A fitted model's guesses

monoclinic AgPTe3F6 (space group C2/m, #12) / ML-r²SCAN+rVV10 shifted to the HSE06 gap / direct optical absorption onset E_onset at 1 μm⁻¹: 2.17 eV
orthorhombic La2Zn2Ag3Sn (space group Cmmm, #65) / ML-r2SCAN / imaginary part of the dielectric function at 633 nm: 15.8
Na3CuNb4O12 (space group P1) / ML-r²SCAN shifted to the HSE06 gap / Δn(589 nm): 0.249
tetragonal La2Rh4Zn3 (space group I4/mmm, #139) / ML-r2SCAN / longitudinal elastic wave velocity (vl): 4.14 km/s
orthorhombic ZnCu3Ag3Pt9 (space group Pmmn, #59) / ML-r2SCAN / abs. cross section per particle volume (small sphere in water, 700–1350 nm): 3.41 μm²/μm³
tetragonal Mg2Li5AlSi2 (space group P4/mbm, #127) / ML-r2SCAN / ωp,max: 4.41 eV
Sc5TiIr3Ru11 (space group Cmmm) / ML-r2SCAN / magnitude of the spin polarization at the Fermi level: 2.3 %
tetragonal ScMg2Ni3 (space group P4/mmm, #123) / ML-r2SCAN / ε2^inter(2 eV): 10.5